| Formula | Symmetry | Case | Method | Remark | Result |
|---|---|---|---|---|---|
| HoGa3 | No. 221 | (210) face | ML-r2SCAN meta-GGA | - | γ_surf 0.99 J m⁻² |
| Cs3TaTe2S2 | No. 42 | - | ML-HSE06 hybrid DFT | - | estimated electronic band gap 2.68 eV |
| Sr2CdSbP | No. 36 | - | ML-HSE06 hybrid DFT | - | estimated electronic band gap 1.08 eV |
| SnC4N2H4Cl2 | No. 12 | - | ML-r²SCAN and r²SCAN+rVV10 | - | optical dielectric constant 3.53 |
| amorphous La91Al6Si3 oxide | - | - | ML-r2SCAN meta-GGA | a learned potential made the glass | static dielectric constant 25.5 |
| (As4S6)(S8)3 | No. 189 | (20-21) face | ML-r²SCAN+rVV10 | - | ionization potential 5.91 eV |
| BaB2ZnO5 | No. 62 | - | ML-HSE06 hybrid DFT | - | estimated electronic band gap 5.74 eV |
| ordered SiSe1.5S0.5 | No. 24 | (110) face | ML-r²SCAN+rVV10 | - | ionization potential 6.04 eV |
| Ge/Al0.875Ga0.125As0.5625P0.4375 on Ge(110) | - | - | ML-HSE06 + spin-orbit coupling | this method failed a lab check | VBO (Ge − Al0.875Ga0.125As0.5625P0.4375) 1.33 eV |
| Cd4In2As4S14O | No. 155 | - | ML-r²SCAN+rVV10 | - | effective mass of electrons 0.63 m_e |
| β-Al0.75In0.25GaO3/β-Al1.5Ga0.5O3 heterostructure, strained to β-Al0.5In0.5GaO3 (010) | - | - | an ML model of a dielectric-dependent hybrid + spin-orbit coupling | this method failed a lab check | VBO (β-Al0.75In0.25GaO3 − β-Al1.5Ga0.5O3) 0.17 eV |
| CaCu2SiSn6Pd17 | No. 8 | - | ML-r2SCAN meta-GGA | - | resistivity ρ at 300 K 24.3 uOhm cm |